# Surrogate-model predictions for materials that may not exist (not first-principles results)

Within ML-r²SCAN, CaGeSi2O7 (#5) is found to have a largest longitudinal d of 6 pC/N. K3DyTa3AlO12 (#189) was studied in ML-r²SCAN, where its largest longitudinal d equals 2 pC/N. Within ML-r²SCAN, BiGaP2 (#115) is found to have a largest longitudinal d of 5 pC/N. Within ML-r²SCAN, Sc3InO6 (#36) is found to have a largest longitudinal d of 13 pC/N. BaLaAlO4 (#19) was studied in ML-r²SCAN, where its largest longitudinal d equals 0 pC/N. Within ML-r2SCAN+rVV10 and r2SCAN, AlIn3Ga2Se3S6 (P1) is found to have a largest longitudinal d of 7 pC/N. Mn2S3O8 (#186) was studied in ML-r2SCAN+U and HSE06, where its largest longitudinal d equals 8 pC/N. HgAl2Se4 (#82) was studied in ML-r2SCAN+rVV10 and r2SCAN, where its largest longitudinal d equals 5 pC/N. Cd3MoN4 (Pmn21) was studied in ML-r²SCAN, where its largest longitudinal d equals 9 pC/N. CuZn2BS4 (#82) was studied in ML-r²SCAN, where its largest longitudinal d equals 1 pC/N. Within ML-r2SCAN and HSE06, La3Ga5O12 (#24) is found to have a largest longitudinal d of 2 pC/N. Within ML-r2SCAN+rVV10 and r2SCAN, La3Al3Sb4 (I-43d) is found to have a largest longitudinal d of 4 pC/N. Within ML-r²SCAN, AgGaSe2 (#122) is found to have a largest longitudinal d of 5 pC/N. Ca3Ga3SbSi2O14 (#150) was studied in ML-r²SCAN, where its largest longitudinal d equals 7 pC/N. Mg4ZnSe5 (P3m1) was studied in ML-r2SCAN+rVV10 and r2SCAN, where its largest longitudinal d equals 9 pC/N. K2Al4SnTe8 (#75) was studied in ML-r²SCAN, where its largest longitudinal d equals 6 pC/N.